the a-SiO₂/a-HfO₂ heterostructure with a ternary oxide interlayer of 75 cation% Cs and 25 cation% Mo was studied in ML-r²SCAN (remark: a learned potential made the glass; this method failed a lab check; the HfO2 is largely crystalline), where its change in threshold voltage equals -1.74 V.
Within ML-r²SCAN, the a-SiO₂/a-HfO₂ heterostructure with a ternary oxide interlayer of 75 cation% La and 25 cation% Al (remark: a learned potential made the glass; this method failed a lab check; the HfO2 is largely crystalline) is found to have a change in threshold voltage of -0.51 V.
Within ML-r²SCAN, amorphous SiO2/HfO2 with an oxide layer of 75% Eu and 25% Ba (remark: a learned potential made the glass; this method failed a lab check; the HfO2 is largely crystalline) is found to have a change in threshold voltage of -0.71 V.
Within ML-r²SCAN, the a-SiO₂/a-HfO₂ heterostructure with a ternary oxide interlayer of 75 cation% Sm and 25 cation% Ce (remark: a learned potential made the glass; this method failed a lab check; the HfO2 is largely crystalline) is found to have a change in threshold voltage of -0.49 V.
Within ML-r²SCAN, the a-SiO₂/a-HfO₂ heterostructure with a ternary oxide interlayer of 50 cation% Ca and 50 cation% Pb (remark: a learned potential made the glass; this method failed a lab check; the HfO2 is largely crystalline) is found to have a change in threshold voltage of -0.89 V.
the a-SiO₂/a-HfO₂ heterostructure with a ternary oxide interlayer of 50 cation% Li and 50 cation% Be was studied in ML-r²SCAN (remark: a learned potential made the glass; this method failed a lab check; the HfO2 is largely crystalline), where its change in threshold voltage equals -0.46 V.
amorphous SiO2/HfO2 with an oxide layer of 75% Al and 25% Tm was studied in ML-r²SCAN (remark: a learned potential made the glass; this method failed a lab check; the HfO2 is largely crystalline), where its change in threshold voltage equals 0.03 V.
Within ML-r²SCAN, amorphous SiO2/HfO2 with an oxide layer of 75% In and 25% Tl (remark: a learned potential made the glass; this method failed a lab check; the HfO2 is largely crystalline) is found to have a change in threshold voltage of -0.51 V.
Within ML-r²SCAN, amorphous SiO2/HfO2 with an oxide layer of 75% Tl and 25% Ti (remark: a learned potential made the glass; this method failed a lab check; the HfO2 is largely crystalline) is found to have a change in threshold voltage of -0.99 V.
Within ML-r²SCAN, amorphous SiO2/HfO2 with an oxide layer of 75% V and 25% Ba (remark: a learned potential made the glass; this method failed a lab check; the HfO2 is largely crystalline) is found to have a change in threshold voltage of -0.59 V.
Within ML-r²SCAN, amorphous SiO₂/HfO₂ with a mixed-oxide dipole layer (50% Ta, 50% Zr, 10.9×10¹⁴ cations/cm²) (remark: a learned potential made the glass; this method failed a lab check; the HfO2 is largely crystalline) is found to have a change in threshold voltage of -0.12 V.
the a-SiO₂/a-HfO₂ heterostructure with a ternary oxide interlayer of 50 cation% Be and 50 cation% Ra was studied in ML-r²SCAN (remark: a learned potential made the glass; this method failed a lab check; the HfO2 is largely crystalline), where its change in threshold voltage equals -0.67 V.
Within ML-r²SCAN, amorphous SiO2/HfO2 with an oxide layer of 50% La and 50% W (remark: a learned potential made the glass; this method failed a lab check; the HfO2 is largely crystalline) is found to have a change in threshold voltage of -0.42 V.
Within ML-r²SCAN, the a-SiO₂/a-HfO₂ heterostructure with a ternary oxide interlayer of 50 cation% Ag and 50 cation% Ti (remark: a learned potential made the glass; this method failed a lab check; the HfO2 is largely crystalline) is found to have a change in threshold voltage of -0.64 V.
Within ML-r²SCAN, the a-SiO₂/a-HfO₂ heterostructure with a ternary oxide interlayer of 75 cation% Sr and 25 cation% Ac (remark: a learned potential made the glass; this method failed a lab check; the HfO2 is largely crystalline) is found to have a change in threshold voltage of -1.05 V.
Within ML-r²SCAN, the a-SiO₂/a-HfO₂ heterostructure with a ternary oxide interlayer of 75 cation% Gd and 25 cation% Sc (remark: a learned potential made the glass; this method failed a lab check; the HfO2 is largely crystalline) is found to have a change in threshold voltage of -0.38 V.
the a-SiO₂/a-HfO₂ heterostructure with a ternary oxide interlayer of 75 cation% Ti and 25 cation% Ra was studied in ML-r²SCAN (remark: a learned potential made the glass; this method failed a lab check; the HfO2 is largely crystalline), where its change in threshold voltage equals -0.48 V.
amorphous SiO2/HfO2 with an oxide layer of 75% Sc and 25% B was studied in ML-r²SCAN (remark: a learned potential made the glass; this method failed a lab check; the HfO2 is largely crystalline), where its change in threshold voltage equals -0.13 V.
the a-SiO₂/a-HfO₂ heterostructure with a ternary oxide interlayer of 75 cation% Ga and 25 cation% Pb was studied in ML-r²SCAN (remark: a learned potential made the glass; this method failed a lab check; the HfO2 is largely crystalline), where its change in threshold voltage equals -0.27 V.
Within ML-r²SCAN, the a-SiO₂/a-HfO₂ heterostructure with a ternary oxide interlayer of 50 cation% Mo and 50 cation% Te (remark: a learned potential made the glass; this method failed a lab check; the HfO2 is largely crystalline) is found to have a change in threshold voltage of -0.65 V.
the a-SiO₂/a-HfO₂ heterostructure with a ternary oxide interlayer of 75 cation% Sm and 25 cation% P was studied in ML-r²SCAN (remark: a learned potential made the glass; this method failed a lab check; the HfO2 is largely crystalline), where its change in threshold voltage equals -0.43 V.
Within ML-r²SCAN, amorphous SiO₂/HfO₂ with a mixed-oxide dipole layer (50% Ga, 50% Nb, 10.9×10¹⁴ cations/cm²) (remark: a learned potential made the glass; this method failed a lab check; the HfO2 is largely crystalline) is found to have a change in threshold voltage of 0.00 V.
amorphous SiO2/HfO2 with an oxide layer of 50% Al and 50% B was studied in ML-r²SCAN (remark: a learned potential made the glass; this method failed a lab check; the HfO2 is largely crystalline), where its change in threshold voltage equals 0.03 V.
amorphous SiO2/HfO2 with an oxide layer of 75% Yb and 25% Sc was studied in ML-r²SCAN (remark: a learned potential made the glass; this method failed a lab check; the HfO2 is largely crystalline), where its change in threshold voltage equals -0.22 V.
Within ML-r²SCAN, the a-SiO₂/a-HfO₂ heterostructure with a ternary oxide interlayer of 75 cation% Ac and 25 cation% Dy (remark: a learned potential made the glass; this method failed a lab check; the HfO2 is largely crystalline) is found to have a change in threshold voltage of -0.55 V.
Within ML-r²SCAN, the a-SiO₂/a-HfO₂ heterostructure with a ternary oxide interlayer of 75 cation% Tc and 25 cation% V (remark: a learned potential made the glass; this method failed a lab check; the HfO2 is largely crystalline) is found to have a change in threshold voltage of -0.20 V.
Within ML-r²SCAN, the a-SiO₂/a-HfO₂ heterostructure with a ternary oxide interlayer of 75 cation% Sc and 25 cation% Ge (remark: a learned potential made the glass; this method failed a lab check; the HfO2 is largely crystalline) is found to have a change in threshold voltage of -0.12 V.
Within ML-r²SCAN, amorphous SiO2/HfO2 with an oxide layer of 50% Th and 50% Sr (remark: a learned potential made the glass; this method failed a lab check; the HfO2 is largely crystalline) is found to have a change in threshold voltage of -0.81 V.
Within ML-r²SCAN, the a-SiO₂/a-HfO₂ heterostructure with a ternary oxide interlayer of 50 cation% In and 50 cation% Ta (remark: a learned potential made the glass; this method failed a lab check; the HfO2 is largely crystalline) is found to have a change in threshold voltage of -0.12 V.
the a-SiO₂/a-HfO₂ heterostructure with a ternary oxide interlayer of 75 cation% Te and 25 cation% Y was studied in ML-r²SCAN (remark: a learned potential made the glass; this method failed a lab check; the HfO2 is largely crystalline), where its change in threshold voltage equals -0.69 V.
Within ML-r²SCAN, the a-SiO₂/a-HfO₂ heterostructure with a ternary oxide interlayer of 75 cation% Ag and 25 cation% Mg (remark: a learned potential made the glass; this method failed a lab check; the HfO2 is largely crystalline) is found to have a change in threshold voltage of -0.86 V.
the a-SiO₂/a-HfO₂ heterostructure with a ternary oxide interlayer of 75 cation% Ce and 25 cation% Y was studied in ML-r²SCAN (remark: a learned potential made the glass; this method failed a lab check; the HfO2 is largely crystalline), where its change in threshold voltage equals -0.46 V.